Estimated by a model fitted to DFT

Calculations on a Be_Al-S_O pair in sapphire (alumina) with estimated HSE06 hybrid DFT (remark: shallow levels aren't counted) yield a transition level above valence band (0/-1) of 2.43 eV. Calculations on a Ga_C-Oᵢ pair in 4H-silicon carbide with ML-HSE06 hybrid DFT (remark: shallow levels aren't counted) yield a transition level above valence band (0/-1) of 1.84 eV. Calculations on a Lu_Hf-Se_O pair in monoclinic hafnium oxide [P2₁/c] with ML-HSE06 hybrid DFT (remark: shallow levels aren't counted) yield a transition level above valence band (+5/+3) of 1 eV.